Estimates, from a fitted model

# ML-estimated total thermal conductivity [W/(m K)]
Hg3Ni2Se4 (mercury nickel selenide) (C2/m) 5.0
Mn0.2825Mg0.8475Sb (manganese magnesium antimonide) 7.2
LaAgSe2 (lanthanum silver selenide) 0.9
Ba3MoO6 (barium molybdenum oxide) 1.3
SrMg0.75Zn1.25Sb2 (strontium magnesium zinc antimonide) 2.0
PrTlS2O8 1.4
GeSe3 1.7
Na0.7Cs0.3Cl (sodium cesium chloride) 1.4
ScBTe3 2.3
Pr2C2O7 1.5
F-43m CdCl 1.4
Gd6Y2Si2Ag6O19 1.4
B0.2Bi0.8SbO4 2.2
Pr2FeBr8 (praseodymium iron bromide) 0.62
AgTbTe2 (silver terbium telluride) 0.9
CuCo1.89Sn0.11S4 (copper cobalt tin sulfide) (Fd-3m) 4.6
GaFe3S2 (gallium iron sulfide) 4.3
H2Co(MnF4)2 1.8
ZnSi2 (zinc silicide) 16
Pr2BaS4 (praseodymium barium sulfide) (Pnma) 1.3
LiCrSiGeO6 4.1
Nb0.75Zr0.25C0.87 (niobium zirconium carbide) 30
AgGa0.31In0.69Se2 (silver gallium indium selenide) 0.62
Rb4PbF6 (rubidium lead fluoride) 0.64